Within ML-DFT (r2SCAN), Cs3NbO4 (space group I-43m, #217) is found to have a static dielectric constant κ of 8.4.
amorphous Si17Sb12Te55Se16 was studied in ML-r2SCAN+D3 (remark: a learned potential made the glass), where its estimated electronic band gap ignoring tail states equals 1.27 eV.
the W (100)/single-layer MoS2 contact was studied in ML-r2SCAN+rVV10 with HSE06 band edges (remark: this method failed a lab check), where its barrier height ΦBn equals 0.82 eV.
Within ML-r2SCAN+rVV10, In5O5Ru4Sb6 (space group Amm2, #38) is found to have a bulk modulus K of 100 GPa.
Within ML-r2SCAN+rVV10, Nb7Zn3ReAu (space group P4/mmm) is found to have an E_f of -0.12 eV atom⁻¹.
Within ML-r2SCAN, quasi-harmonic to first order, BO3Sc (space group P6_3/m, #176) is found to have an average linear CTE at 300 K (r2SCAN) of 4.7 ppm/K.
Within ML-r2SCAN+rVV10 with HSE06 band edges, a missing Ga atom in AgGaSSe (space group Cc, #9) (remark: further charges may be stable) is found to have an acceptor ionization energy (−/0) of 0.62 eV.
the interface between CrSb and a-Al2O3, with 7 interfacial O atoms per nm² was studied in ML-DFT (r2SCAN) (remark: a learned potential made the glass), where its work of separation W_sep without relaxation equals 1.64 J/m2.
Within ML-r2SCAN with HSE06 band edges, PtSn2 on 4H-SiC(000-1) (remark: this method failed a lab check) is found to have a barrier height ΦBn of 1.32 eV.
Within ML-r2SCAN+rVV10, AgIn5Se8 (space group C2) is found to have an E_f of -0.62 eV atom⁻¹.
Within ML-DFT (r2SCAN), Co2CuLa4 (11-20) (space group R-3m, #166) is found to have a specific surface energy of 0.73 J/m2.
Within ML-DFT (r2SCAN), Ga2MgN4Si (space group I-42m, #121) (at 300 K) is found to have an isotopically pure κph of 93 W/(m·K).
BGaTa (space group Pnma, #62) was studied in ML-DFT (r2SCAN), where its estimated Eg equals 0.00 eV.
The (114) surface of La6Zn3Cu12Si2Ni8Ge11 (space group P-4m2) was studied in ML-DFT (r2SCAN), where its electron work function equals 3.98 eV.
Within ML-PBEsol + SOC, C2MoTa (space group R-3m, #166) is found to have a ρ(300 K) of 33.8 uOhm cm.
Within ML-hybrid DFT (HSE06), Ti2Sn3Si (space group C2221) is found to have an estimated Eg of 0.00 eV.
Within ML-r2SCAN+rVV10, Ca3Ga2In4S8Se4 (space group Cccm, #66) is found to have a G-modulus of 20.8 GPa.
Within ML-r2SCAN and r2SCAN+rVV10, Cu3S3SeTa (space group C2, #5) is found to have a static dielectric constant κ of 6.8.
the GaN (10-10) [P6_3mc]/SiS2 (100) [Ibam] heterointerface was studied in ML-r2SCAN+rVV10 with HSE06 band edges, where its valence-band edge of GaN above that of SiS2 equals 0.97 eV.
Within ML-r2SCAN+U, Cu2FeHf2O7Rh (space group R3m, #160) is found to have an estimated Eg of 1.07 eV.
the ScNiGa2–O-terminated diamond (110) interface was studied in ML-r2SCAN with HSE06 band edges (remark: this method failed a lab check), where its barrier height ΦBn equals 3.85 eV.
Ce3Ga2Pd2SnZn11 (space group P4mm, #99) was studied in ML-r2SCAN, quasi-harmonic to first order, where its average linear CTE at 300 K (r2SCAN) equals 16.0 ppm/K.
amorphous Si57Hf43 oxynitride with 6% N was studied in ML-r2SCAN with HSE06's shift (remark: a learned potential made the glass; this method failed a lab check), where its estimated optical band gap Eg from the Tauc plot equals 5.38 eV.
the AuAl2 (111)/single-layer BiOI contact was studied in ML-r2SCAN+rVV10 with HSE06 band edges (remark: this method failed a lab check), where its barrier height ΦBn equals -0.55 eV.
Within ML-DFT (r2SCAN), Ba5Pt2 (space group Cmcm, #63) is found to have an estimated Eg of 0.00 eV.
C2Mn17Y2 (space group Amm2, #38) was studied in ML-DFT (r2SCAN), where its ρ(300 K) equals 161 uOhm cm.
Mg3Pb3Y2 (10-10) (space group P6_3/mcm, #193) was studied in ML-DFT (r2SCAN), where its specific surface energy equals 0.76 J/m2.
LuNa3P6S18Y2 (space group P2_1, #4) was studied in ML-DD-r2SCANH with spin-orbit coupling, where its estimated Eg equals 4.19 eV.
Within ML-DFT (r2SCAN), amorphous Fe36Nb29B30C5 (at.%) (remark: a learned potential made the glass) is found to have an energy of formation from the elements of -0.13 eV atom⁻¹.
Within ML-r2SCAN with HSE06 band edges, the TiAl3–AlN (0001) interface (remark: this method failed a lab check) is found to have a barrier height ΦBn of 2.81 eV.
Within ML-DFT (r2SCAN), Hf2O6PtSr (space group Cmmm, #65) is found to have an E_f of -2.98 eV atom⁻¹.
AsAuO4 (space group C2/c, #15) was studied in ML-DFT (r2SCAN), where its ε∞ equals 3.84.